Machine-learning estimates, not calculations

Compound & Theory & Remark & Result \\
\hline
Y (0001) coating on CaWO$_{4}$ (001) & estimated r²SCAN+rVV10 & this method failed a lab check: a work of adhesion's change between two substrates & work of separation (WoS) 1.7 J m⁻² \\
cubic Ir$_{2}$P (111) grown on cubic TiIr$_{3}$ (110) & estimated r²SCAN+rVV10 & - & work of interfacial separation 4.1 J m⁻² \\
tetragonal TaO$_{2}$ (100) grown on rhombohedral BaTiF$_{6}$ (01-12) & estimated r²SCAN+rVV10 & this method failed a lab check: work of separation & work of interfacial separation 1 J m⁻² \\
In (101) coating on YAlO$_{3}$ (010) & estimated r²SCAN+rVV10 & this method failed a lab check: a work of adhesion's change between two substrates & work of separation (WoS) 1.4 J m⁻² \\
trigonal Ta$_{2}$N (11-2-1) grown on tetragonal ZrO$_{2}$ (001) & estimated r²SCAN+rVV10 & this method failed a lab check: work of separation & work of interfacial separation 2.1 J m⁻² \\
hexagonal MoP (0001) grown on orthorhombic YScO$_{3}$ (110) & estimated r²SCAN+rVV10 & this method failed a lab check: work of separation & work of interfacial separation 1.8 J m⁻² \\
Au (001) coating on quartz-type SiO$_{2}$ (0001) & estimated r²SCAN+rVV10 & this method failed a lab check: a work of adhesion's change between two substrates & work of separation (WoS) 0.4 J m⁻² \\
monoclinic Ni$_{3}$Sn$_{4}$ (100) grown on tetragonal CaZnF$_{4}$ (001) & estimated r²SCAN+rVV10 & this method failed a lab check: work of separation & work of interfacial separation 0.7 J m⁻² \\
tetragonal Nb$_{3}$B$_{2}$ (100) grown on hexagonal Co (0001) & estimated r²SCAN+rVV10 & - & work of interfacial separation 4.7 J m⁻² \\
Ca (001) coating on Mo$_{2}$C (110) & estimated r²SCAN+rVV10 & this method has passed no lab check, and failed one on pairs that react & work of separation (WoS) 2.5 J m⁻² \\
cubic Co$_{2}$FeSi (110) grown on rhombohedral Bi$_{2}$Te$_{3}$ (0001) & estimated r²SCAN+rVV10 & this method failed a lab check: work of separation & work of interfacial separation 1 J m⁻² \\
tetragonal W$_{2}$B (001) grown on tetragonal YSi$_{2}$ (001) & estimated r²SCAN+rVV10 & - & work of interfacial separation 5.6 J m⁻² \\
orthorhombic FeSi$_{2}$ (110) grown on rhombohedral LaCuO$_{2}$ (01-12) & estimated r²SCAN+rVV10 & - & work of interfacial separation 2.1 J m⁻² \\
I4/mmm ZrH2(101) on C2/m TaSb2(10-1) & estimated r²SCAN+rVV10 & - & work of interfacial separation 1.4 J m⁻² \\
CoAl(110) on NaTaO3(120) (orthorhombic perovskite structure) & estimated r²SCAN+rVV10 & this method failed a lab check: a work of adhesion's change between two substrates & work of separation (WoS) 0.9 J m⁻² \\
Pnma Co2Si(100) on P42/nmc ZrO2(001) & estimated r²SCAN+rVV10 & this method failed a lab check: work of separation & work of interfacial separation 2.1 J m⁻² \\
cubic Cu (111) grown on cubic Ta (111) & estimated r²SCAN+rVV10 & - & work of interfacial separation 3.6 J m⁻² \\
Co (0001) coating on CaO (110) & estimated r²SCAN+rVV10 & this method failed a lab check: a work of adhesion's change between two substrates & work of separation (WoS) 1.6 J m⁻² \\
cubic Rh (111) grown on hexagonal La$_{10}$Si$_{8}$O$_{3}$ (10-10) & estimated r²SCAN+rVV10 & - & work of interfacial separation 3.8 J m⁻² \\
Ru(0001) on CaTiO3(100) (orthorhombic perovskite structure) & estimated r²SCAN+rVV10 & this method failed a lab check: a work of adhesion's change between two substrates & work of separation (WoS) 1.2 J m⁻² \\
cubic LuPd (111) grown on trigonal TiTe$_{2}$ (0001) & estimated r²SCAN+rVV10 & - & work of interfacial separation 1.6 J m⁻² \\
cubic V$_{3}$Sn (110) grown on SiO$_{2}$ (110) (I-42d) & estimated r²SCAN+rVV10 & this method failed a lab check: work of separation & work of interfacial separation 2.8 J m⁻² \\
cubic Nb$_{3}$Ge (111) grown on hexagonal NbAu$_{2}$ (10-10) & estimated r²SCAN+rVV10 & - & work of interfacial separation 4.4 J m⁻² \\
orthorhombic CsPbBr$_{3}$ (010) grown on rhombohedral KLuS$_{2}$ (10-14) & estimated r²SCAN+rVV10 & - & work of interfacial separation 0.6 J m⁻² \\
hexagonal ThNi$_{2}$ (0001) grown on cubic CaO (100) & estimated r²SCAN+rVV10 & this method failed a lab check: work of separation & work of interfacial separation 1.1 J m⁻² \\
rhombohedral LiPb (11-20) grown on tetragonal In (001) & estimated r²SCAN+rVV10 & - & work of interfacial separation 0.9 J m⁻² \\
cubic C (111) grown on monoclinic SrAl$_{4}$O$_{7}$ (110) & estimated r²SCAN+rVV10 & - & work of interfacial separation 1.8 J m⁻² \\
Pb (001) coating on anatase-type TiO$_{2}$ (101) & estimated r²SCAN+rVV10 & this method failed a lab check: a work of adhesion's change between two substrates & work of separation (WoS) 0.4 J m⁻² \\
tetragonal Pt$_{2}$Si (100) grown on trigonal SrZn$_{2}$P$_{2}$ (10-11) & estimated r²SCAN+rVV10 & this method failed a lab check: work of separation & work of interfacial separation 1.5 J m⁻² \\
Al (111) coating on YAlO$_{3}$ (001) & estimated r²SCAN+rVV10 & this method failed a lab check: a work of adhesion's change between two substrates & work of separation (WoS) 1.3 J m⁻² \\
P63/mmc Tc(0001) on P63/mmc Pm(0001) & estimated r²SCAN+rVV10 & - & work of interfacial separation 3.5 J m⁻² \\
cubic LaMg$_{2}$ (100) grown on trigonal CaMg$_{2}$Sb$_{2}$ (10-11) & estimated r²SCAN+rVV10 & this method failed a lab check: work of separation & work of interfacial separation 1 J m⁻² \\